## 2L-AlOH
ML-r2SCAN+rVV10 results
remark: this method failed a lab check
separation work: 0.539 J m-2

## Ag2 Ga2 W7 Zn1(1 1 1) slab in P4mm, no. 99
ML-r2SCAN results
E_surf: 2.20 J m-2

## Al16CoSn9B in P63/mcm, (10-12) surface
ML-RPBE results
energy of adsorption of CO (GGA-RPBE): -0.83 eV

## Hg1 O14 P4 V2 in P-1, no. 2
ML-r2SCAN+U and HSE06 results
ε(0): 8.5

## film of RbBr(100) on Si(111)
ML-r2SCAN+rVV10 with HSE06 band edges results
barrier height for holes going from RbBr to Si: -3.24 eV

## Cu8 O9 Zn6 in P-4m2, no. 115
ML-HSE06 results
predicted E_gap: 0.59 eV

## WRh3/InGaP2(110) Schottky contact
ML-r2SCAN results
specific interfacial energy: 0.29 J m-2

## Bi1 F1 O2 Pb1 in P3m1, no. 156
ML-r2SCAN+rVV10 results
predicted E_gap: 2.47 eV

## WSi2(101)/Y3Al5O12(110)
ML-r2SCAN+rVV10 with HSE06 band edges results
remark: this method failed a lab check
electron barrier height: 2.18 eV

## Pd2 Sc1 Zn9 in P-1, no. 2
ML-r2SCAN results
unscreened plasma frequency: 4.16 eV

## amorphous Si0.65Al0.29Y0.06O1.282N0.362
ML-r2SCAN results
remark: a learned potential made the glass
formation energy: -2.54 eV/atom

## Au1 Np1 Se2 in R-3m, no. 166
ML-r2SCAN+rVV10 results
predicted E_gap: 0.87 eV

## YScO2S in P4mm
ML-r2SCAN results
electron band mass: 0.89 mₑ

## Ba2LiSn7Au3F2 in Cm
ML-HSE06 results
predicted E_gap: 0.00 eV

## Cr3 N1 Sc3 in Fd-3m, no. 227
ML-r2SCAN results
shear modulus G: 73 GPa

## C16H16BrNO in P2_1, no. 4
ML-r2SCAN+rVV10 results
electron band mass: 6.1 mₑ